Estimated by a model fitted to DFT

| formula | symmetry | system | method | result |
|---|---|---|---|---|
| HfO2 | Pca21 | Mn on Hf's site next to interstitial Co | estimated HSE06 | neutral complex dissociation energy 3.53 eV |
| 4H-SiC | P63mc | Ge_C-H_i complex | surrogate HSE06 | reaction energy gain for Ge_C(0) + H_i(+1) → Ge_C–H_i(+1) 0.37 eV |
| hexagonal BN | - | single Al atom replacing B paired with substitutional Ta on the B site at nearest-neighbour distance | ML-predicted HSE06 | binding energy (positive if they attract) (Al_B(0) + Ta_B(0) → Al_B–Ta_B(0)) 0.7 eV |
| β-Ga2O3 | - | nitrogen on the oxygen site paired with phosphorus on the gallium site | ML-HSE06 | pair binding energy for a Fermi level at the host's own trapped hole's level -1.81 eV |
| wurtzite GaN | - | complex of C substituting for Ga and a Cl atom at an interstitial site | ML-HSE06 | binding energy (positive if they attract) (Fermi level at the valence band's top) 1.12 eV |
| beta-Si3N4 | P63/m | extra, interstitial Li atom beside an As atom occupying a Si site | surrogate HSE06 | fixed-charge binding energy (q = 0) 1.38 eV |
| cuprite Cu2O | - | complex of one H atom in an interstitial position and the Na_Cu substitutional defect at nearest-neighbour separation | ML-estimated HSE06 | neutral-state association energy 0.19 eV |
| c-In2O3 | - | substitutional sulfur on the oxygen sublattice next to zinc in place of one indium atom | ML-estimated HSE06 | energy lowering upon pairing, S_O(0) + Zn_In(-1) → S_O–Zn_In(-1) 0.66 eV |
| HfZrO4 | Pc | Li occupying one Zr site paired with the Mg_Zr substitutional defect at nearest-neighbour distance, an ordered alloy | ML-estimated HSE06 | binding energy (positive if they attract) (Fermi level at the conduction band's bottom) -0.73 eV |
| α-Al2O3 | - | complex of Cd replacing an Al atom and Ge on the Al site | ML-HSE06 | binding energy at E_F = the valence band's top -0.26 eV |
| wurtzite ZnO | - | nearest-neighbour pair of one Fe atom in an interstitial position and the Hf_Zn substitutional defect | estimated HSE06 | Fermi-level-dependent binding energy at mid-gap -1.09 eV |
| InGaZnO4 | P2/m | nearest-neighbour pair of substitutional Ga on the In site and La occupying one In site, an ordered alloy | estimated HSE06 | binding energy (positive if they attract) (between neutral defects) 0.11 eV |
| silicon | - | Pd on Si's site next to Se on Si's site | ML-estimated HSE06 | equilibrium binding energy at the valence band's top 0.65 eV |
| α-quartz SiO2 | - | Na on Si's site next to interstitial Na | estimated HSE06 | E_B (neutral) 7.75 eV |
| monoclinic ZrO2 | - | Mg-on-Zr substitution and one Cu atom in place of a host Zr atom on neighbouring sites | ML-estimated HSE06 | binding energy, neutral complex from neutral partners 1.09 eV |
| hexagonal La2O3 | - | interstitial Cr atom immediately neighbouring B at a site normally held by La | estimated HSE06 | energy gain upon B_La(-2) + Cr_i(0) → B_La–Cr_i(-2) 1.89 eV |